Task: estimate the ML model of a dielectric-dependent hybrid with spin–orbit coupling result for the NaNbO3/KTa0.75Nb0.25O3 heterojunction, (001) orientation, at the in-plane lattice constant of PbHfO3 (remark: this method failed a lab check).
Answer: valence band offset of the first layer with respect to the second layer 0.2 eV

Task: estimate the ML-GGA-PBEsol result for MgNb3Se6 [P6322].
Answer: G 43 GPa

Task: estimate the ML-r²SCAN result for a (001)-oriented Mg2Ag surface [I4/mmm, No. 139].
Answer: surface formation energy 0.8 J/m2

Task: estimate the ML-r²SCAN with HSE06 band edges result for zirconium-site nickel in Zr3SiO8 [I-42m, No. 121] (under the most favorable growth conditions for the defect) (remark: further charges may be stable).
Answer: formation energy with the Fermi level at midgap 0.6 eV